{"formula": "monolayer PtSe2 on Td-WTe2", "xc": "ML-r2SCAN+rVV10 with HSE06 band edges", "remark": "this method failed a lab check", "n-type barrier height [eV]": 0.7}